Pr2O2Se (01-11) with a Ba3P2O8 (0001) overlayer / ML-r2SCAN+rVV10 with HSE06 band edges (remark: 4f levels left out) / valence band offset ΔE_v (positive if lower in the substrate) -2.10 eV
Fm-3m CaF2(110) on Fm-3m ZrO2(110) / ML-r2SCAN+rVV10 with HSE06 band edges / valence band offset ΔE_v (positive if lower in the substrate) -3.12 eV
SnSb2Te4 (0001) with a Rb2PtS2 (011) overlayer / ML-r2SCAN+rVV10 with HSE06 band edges / valence band offset ΔE_v (positive if lower in the substrate) -0.02 eV
Fm-3m Ar(111) on F-43m AlP(111)A / ML-r2SCAN+rVV10 with HSE06 band edges / valence band offset ΔE_v (positive if lower in the substrate) -5.69 eV
KSmS2 (10-14) with a CoO (100) overlayer / ML-r2SCAN+rVV10 with HSE06 band edges (remark: 4f levels left out) / valence band offset ΔE_v (positive if lower in the substrate) 0.49 eV
Cu2ZnSnS4 (100) with a Ba4Sb2O (101) overlayer / ML-r2SCAN+rVV10 with HSE06 band edges / valence band offset ΔE_v (positive if lower in the substrate) 0.65 eV
Cu3VSe4 (100) with a TmN (100) overlayer / ML-r2SCAN+rVV10 with HSE06 band edges (remark: 4f levels left out) / valence band offset ΔE_v (positive if lower in the substrate) 0.86 eV
Rb2PtS2 (001) with a RuSi (110) overlayer, fit 2 / ML-r2SCAN+rVV10 with HSE06 band edges / valence band offset ΔE_v (positive if lower in the substrate) 0.20 eV
ScNiSb (110) with a MnTiO3 (10-14) overlayer, fit 2 / ML-r2SCAN+rVV10 with HSE06 band edges / valence band offset ΔE_v (positive if lower in the substrate) -2.53 eV
BaSnO3 (100) with a ZnO (11-20) overlayer, fit 2 / ML-r2SCAN+rVV10 with HSE06 band edges / valence band offset ΔE_v (positive if lower in the substrate) 0.48 eV
BaSnO3 (100) with a BaHCl (001) overlayer / ML-r2SCAN+rVV10 with HSE06 band edges / valence band offset ΔE_v (positive if lower in the substrate) 0.66 eV
GaP (110) with a cubic HfO2 (111) overlayer, fit 2 / ML-r2SCAN+rVV10 with HSE06 band edges / valence band offset ΔE_v (positive if lower in the substrate) -2.60 eV
MgI2 (0001) with a LaTaO4 (001) overlayer / ML-r2SCAN+rVV10 with HSE06 band edges / valence band offset ΔE_v (positive if lower in the substrate) -0.10 eV
I-42d AgGaS2(101) on P2/c ScNbO4(110) / ML-r2SCAN+rVV10 with HSE06 band edges / valence band offset ΔE_v (positive if lower in the substrate) 2.62 eV
cubic CdS (110) with a CdCl2 (0001) overlayer / ML-r2SCAN+rVV10 with HSE06 band edges / valence band offset ΔE_v (positive if lower in the substrate) -2.30 eV
InSe (0001) [P6_3/mmc] with a ZnRh2O4 (100) overlayer / ML-r2SCAN+rVV10 with HSE06 band edges / valence band offset ΔE_v (positive if lower in the substrate) -0.68 eV
PbI2 (0001) [4H polytype] with a LiC (011) overlayer / ML-r2SCAN+rVV10 with HSE06 band edges / valence band offset ΔE_v (positive if lower in the substrate) 0.40 eV
BaO2 (001) with an InSe (0001) [P6_3/mmc] overlayer / ML-r2SCAN+rVV10 with HSE06 band edges / valence band offset ΔE_v (positive if lower in the substrate) 0.13 eV
SiO2 (110) [I-42d] with a KCl (100) overlayer, fit 3 / ML-r2SCAN+rVV10 with HSE06 band edges / valence band offset ΔE_v (positive if lower in the substrate) 1.83 eV
SrAgP (0001) with an InGaO3 (0001) overlayer / ML-r2SCAN+rVV10 with HSE06 band edges / valence band offset ΔE_v (positive if lower in the substrate) -3.95 eV
P-4m2 CdZnTe2(112) [zincblende (110)] on F-43m InP(111)A, fit 4 / ML-r2SCAN+rVV10 with HSE06 band edges / valence band offset ΔE_v (positive if lower in the substrate) 0.30 eV
cubic ZnS (110) with a rhombohedral Al2O3 (0001) overlayer, fit 2 / ML-r2SCAN+rVV10 with HSE06 band edges / valence band offset ΔE_v (positive if lower in the substrate) -1.80 eV
Pmc21 ScAlN2(110) [wurtzite (10-10)] on F-43m ZnS(110) / ML-r2SCAN+rVV10 with HSE06 band edges / valence band offset ΔE_v (positive if lower in the substrate) -0.30 eV
CdSnP2 (110) with a CaF2 (110) overlayer / ML-r2SCAN+rVV10 with HSE06 band edges / valence band offset ΔE_v (positive if lower in the substrate) -5.09 eV
ScAl3N4 (010) [wurtzite (11-20)] with a trigonal La2O3 (01-11) overlayer / ML-r2SCAN+rVV10 with HSE06 band edges / valence band offset ΔE_v (positive if lower in the substrate) -1.03 eV
LiC (112) with a Ca2Sn (100) overlayer / ML-r2SCAN+rVV10 with HSE06 band edges / valence band offset ΔE_v (positive if lower in the substrate) 4.22 eV
Er2O2Se (0001) with a tetragonal BaTiO3 (110) overlayer / ML-r2SCAN+rVV10 with HSE06 band edges (remark: 4f levels left out) / valence band offset ΔE_v (positive if lower in the substrate) -2.47 eV
Fm-3m SrF2(111) on F-43m GaN(110) / ML-r2SCAN+rVV10 with HSE06 band edges / valence band offset ΔE_v (positive if lower in the substrate) -4.12 eV
Ge (100) with a cubic CdSe (110) overlayer, fit 4 / ML-r2SCAN+rVV10 with HSE06 band edges / valence band offset ΔE_v (positive if lower in the substrate) -1.42 eV
LaOF (101) with a HfPdSn (110) overlayer / ML-r2SCAN+rVV10 with HSE06 band edges / valence band offset ΔE_v (positive if lower in the substrate) 3.71 eV
P212121 BaSiO3(001) on P21/c Ba2Bi2O5(10-1) / ML-r2SCAN+rVV10 with HSE06 band edges / valence band offset ΔE_v (positive if lower in the substrate) -1.57 eV
Fd-3m ZnAl2O4(110) on P3221 SiO2(10-10) / ML-r2SCAN+rVV10 with HSE06 band edges / valence band offset ΔE_v (positive if lower in the substrate) 1.18 eV